Properties predicted by machine learning for real and hypothetical materials (not simulated directly):

crystal  symmetry  theory  single-crystal elastic constant C11 [GPa]
ThScBi4 intermetallic  I4/mmm  ML-DFT (r2SCAN)  93